Estimated by a model fitted to DFT

According to ML-predicted HSE, the Hf self-interstitial complexed with a Cu-on-Hf substitution in ferroelectric orthorhombic hafnia (remark: shallow levels aren't counted) has a transition level above valence band (+3/+2) of 1.05 eV.
At the surrogate r²SCAN level, migration of the W(Y)–V(Y) pair in bixbyite yttria (q=-2) shows a migration barrier of 2.92 eV.
At the estimated HSE level, a Si-on-Hf substitution complexed with a Ga-on-Zr substitution in HfZrO4 (HZO) (Pc) (ordered arrangement of the alloy atoms) shows a binding energy (positive if they attract) (Ga_Zr(-1) + Si_Hf(0) → Ga_Zr–Si_Hf(-1)) of 0.5 eV.
According to ML-predicted HSE, a S-on-O substitution complexed with a Ba-on-Al substitution in alpha-aluminum oxide (R-3c) has a binding energy (positive if they attract) (Ba_Al(+1) + S_O(+4) → Ba_Al–S_O(+5)) of 2.9 eV.
At the estimated HSE level, Ga on O's site next to interstitial N in monoclinic ZrO2 (P21/c) shows a binding energy (positive if they attract) (Fermi level at the host's own trapped hole's level) of -1.45 eV.
According to ML-estimated HSE, a Na-on-Ga substitution complexed with an As-on-Zn substitution in InGaZnO4 (IGZO) (P2/m) (ordered arrangement of the alloy atoms) has a binding energy (positive if they attract) (Fermi level at the conduction band's bottom) of 0.95 eV.
At the ML-estimated HSE level, a Na interstitial complexed with a Sc-on-Si substitution in alpha-quartz silicon dioxide (P3221) shows a binding energy (positive if they attract) (Sc_Si(0) + Na_i(+1) → Sc_Si–Na_i(+1)) of 0.59 eV.
According to ML-HSE, a Fe interstitial complexed with a Li-on-Ti substitution in anatase titania (I41/amd) has a binding energy (positive if they attract) (Li_Ti(-3) + Fe_i(+1) → Li_Ti–Fe_i(-2)) of 0.72 eV.
According to surrogate HSE, a P-on-O substitution complexed with a Cl-on-O substitution in MgO (magnesia) (Fm-3m) has a binding energy (positive if they attract) (Fermi level at mid-gap) of 0.59 eV.
According to ML-HSE, Ca on In's site next to K on In's site in zinc-blende InP (F-43m) has a binding energy (positive if they attract) (Ca_In(-1) + K_In(-1) → Ca_In–K_In(-2)) of -0.13 eV.
At the ML-estimated HSE level, a F-on-Se substitution complexed with a F-on-Se substitution in 2H-tungsten diselenide (remark: shallow levels aren't counted) shows a transition level above valence band (+1/0) of 0.56 eV.
According to surrogate HSE, Ca(i) migration in 3C-silicon carbide (q=+2) has a migration barrier of 2.29 eV.
At the ML-HSE level, a C interstitial complexed with the N vacancy in hexagonal gallium(III) nitride shows a binding energy (positive if they attract) (between neutral defects) of 2.8 eV.
At the estimated HSE level, a C interstitial complexed with a Si-on-O substitution in alpha-quartz germania (P3121) (remark: shallow levels aren't counted) shows a transition level below conduction band (+1/0) of 1.95 eV.
At the estimated HSE level, B on Si's site next to Mg on Si's site in ZrSiO4 (I41/amd) shows a binding energy (positive if they attract) (B_Si(-1) + Mg_Si(0) → B_Si–Mg_Si(-1)) of 1.03 eV.
According to estimated HSE, a Fe-on-Al substitution complexed with a Fe-on-Al substitution in wurtzite aluminum nitride (P63mc) has a binding energy (positive if they attract) (Fe_Al(-1) + Fe_Al(0) → Fe_Al–Fe_Al(-1)) of 0.28 eV.
According to surrogate HSE, a substitutional Zn dopant complexed with a substitutional Sc dopant in diamond cubic silicon (Fd-3m) (remark: shallow levels aren't counted) has a transition level above valence band (+1/0) of 0.12 eV.
At the ML-HSE level, a Zn-on-B substitution complexed with a B antisite on the N site in h-boron nitride shows a binding energy (positive if they attract) (between neutral defects) of 2.22 eV.
According to ML-estimated r²SCAN, migration of the Na(Ga)–V(Ga) pair in zinc blende gallium(III) arsenide (q=-5) has a migration barrier of 2.11 eV.
At the surrogate HSE level, a N-on-As substitution complexed with a C-on-As substitution in zinc blende aluminum arsenide shows a binding energy (positive if they attract) (Fermi level at the valence band's top) of -0.18 eV.
At the estimated HSE level, a Sc-on-Sn substitution complexed with a N-on-O substitution in rutile stannic oxide shows a binding energy (positive if they attract) (N_O(+2) + Sc_Sn(0) → N_O–Sc_Sn(+2)) of 2.2 eV.
According to ML-estimated r²SCAN, As(i) migration in wurtzite zinc(II) oxide (q=+5) has a migration barrier of 2 eV.
According to surrogate HSE, the O self-interstitial complexed with a Ta-on-Ga substitution in β-gallium(III) oxide has a binding energy (positive if they attract) (Fermi level at the host's own trapped hole's level) of -0.87 eV.
According to ML-HSE, Ti(i) migration in tetragonal stannous oxide (q=0) has a migration barrier of 1.08 eV.
According to ML-estimated HSE, a Zn-on-La substitution complexed with a Se-on-O substitution in hexagonal lanthana (remark: shallow levels aren't counted) has a transition level above valence band (+7/+5) of 0.31 eV.
At the ML-estimated r²SCAN level, N(i) migration in bixbyite indium(III) oxide (q=+5) shows a migration barrier of 1.58 eV.
According to surrogate HSE, S on Ge's site next to interstitial H in zinc-blende SiGe (F-43m) (an ordered alloy) (remark: shallow levels aren't counted) has a transition level above valence band (+1/0) of 1.04 eV.
At the ML-estimated r²SCAN level, Ga(i) migration in diamond-cubic germanium (q=0) shows a migration barrier of 0.85 eV.
According to ML-predicted r²SCAN, C(i) migration in zinc blende ZnSe (q=0) has a migration barrier of 0.96 eV.